Q: What does ML-r2SCAN give for Na₂ZnGe₂S₆ (Cc)?
A: The electron polaron binding is 59 meV.